These calculated values have been blurred a little, so none is exact

α-Al2O3 in R-3c, C–Cu defect pair (C_O–Cu_i); approximate HSE06 (remark: C_O–Cu_i(+7) may not be converged; the host may rearrange around C_O–Cu_i(+7); C_O(+4) may not be converged; a level of C_O–Cu_i may be missing); binding energy of the complex ((C_O–Cu_i)⁺⁷ from C_O⁺⁴ + Cu_i⁺³, positive means attraction) -1.74 eV
wurtzite GaN in P63mc, Sn on Ga's site next to a vacancy of Ga; approximate HSE06; binding energy of the complex ((Sn_Ga–V_Ga)⁺¹ from Sn_Ga⁺¹ + V_Ga⁰, positive means attraction) -0.28 eV
baddeleyite (ZrO2), F–Mg defect pair (F_O–Mg_Zr); approximate HSE06; binding energy of the complex (neutral pair from neutral constituents, positive means attraction) 4.45 eV